| compound | symmetry | system | theory | remark | result |
|---|---|---|---|---|---|
| PbTiO₃/YIn₀.₇₅Lu₀.₂₅O₃ heterojunction, pseudomorphic on KTa₀.₇₅Nb₀.₂₅O₃(001) | - | - | an ML model of a dielectric-dependent hybrid + spin-orbit coupling | this method failed a lab check | CBO (second layer relative to the first layer) 2.0 eV |
| Ti4CO5 | C2 | - | ML-r2SCAN meta-GGA | - | G-modulus 93 GPa |
| (310) PdSc surface | Pnma | - | ML-r2SCAN meta-GGA | - | WF 3.6 eV |
| Ir | Fm3̄m | isolated Sn solute atom | ML-r2SCAN meta-GGA | - | solution energy relative to the elemental solute 0.6 eV |
| GeMoS | P4/nmm | - | ML-r2SCAN meta-GGA | - | unscreened plasma frequency ωp from the r²SCAN functional 2.4 eV |
| Br₆K₂PbRb₂ | C2/m | - | ML-r²SCAN+rVV10 | - | average electron effective mass 1.0 m_0 |
| Br₂Ca | Pbcn | V_{Ca}⁰ defect, Ca-rich conditions | ML-r2SCAN meta-GGA | - | E_f 9.7 eV |
| AlAu₆Cd₈ | R3̄ | - | ML-r2SCAN meta-GGA | - | estimated VBM–CBM gap 0.0 eV |
| HfGa2 on H-terminated diamond(001) | - | - | ML-r²SCAN with HSE06 band edges | this method failed a lab check | Ec − EF at the interface 4.9 eV |
| (011̄2) Co₃Ga₃O₈ surface | R3̄m | - | ML-r2SCAN meta-GGA | - | specific surface energy 1.5 J/m² |
| (111̄) Co₂KLiO₆Y₂ surface | C2/c | - | ML-r²SCAN+U+rVV10 | - | IP 3.8 eV |
| Al0.3125Ga0.6875N/In0.1875Al0.8125N on ZnO(0001) | - | - | ML-HSE06 + spin-orbit coupling | this method failed a lab check | VBO (first layer relative to the second layer) 0.2 eV |
| V₂Y₂Zn | I4/mmm | - | ML-r2SCAN meta-GGA | - | G-modulus 36 GPa |
| Ge₃PdSc₄ | Pmm2 | - | ML-r2SCAN meta-GGA | - | unscreened plasma frequency ωp from the r²SCAN functional 3.0 eV |
| non-crystalline Te₀.₆₅In₀.₁₇La₀.₁₁Zn₀.₀₇O₁.₇₉ | - | - | ML-r²SCAN+rVV10 | a learned potential made the glass | Young's modulus 50 GPa |
| (100) As₂Ca₃Pt₃ surface | I2₁3 | - | ML-r2SCAN meta-GGA | - | r²SCAN adsorption energy of CO -1.6 eV |
| CuInSe₃Zr | Cmcm | I_{Se} defect | ML-r²SCAN with HSE06 band edges | further charges may be stable | acceptor level (0/−) above Ev 0.9 eV |
| amorphous Si56B20Mg15Y9 oxide | - | - | ML-r²SCAN with HSE06's shift | a learned potential made the glass; this method failed a lab check | estimated Tauc gap energy ET 6.7 eV |
| Ba₂O₆Ru | P2₁/c | - | ML-r2SCAN meta-GGA | - | estimated VBM–CBM gap 0.7 eV |
| cubic TiN(100)/trigonal BaZnO₂(101̄0) interface | - | - | ML-r²SCAN+rVV10 with HSE06 band edges | this method failed a lab check | Ec − EF at the interface 0.6 eV |
| AsO₈Pb₄Ta | P1̄ | - | ML-r²SCAN+rVV10 | - | G-modulus 24 GPa |
| hexagonal MoS₂(0001)/cubic KMnF₃(100) interface | - | - | ML-r²SCAN+rVV10 with HSE06 band edges | - | VBO (film relative to the substrate) 0.5 eV |
| HfNb₄S₁₈Ti | P2/c | - | ML-r2SCAN meta-GGA | - | ΔHf -1.1 eV per atom |
| monoclinic TaSe₃(102̄)/tetragonal CuAlS₂(110) interface | - | - | ML-r²SCAN+rVV10 with HSE06 band edges | this method failed a lab check | Ec − EF at the interface 2.1 eV |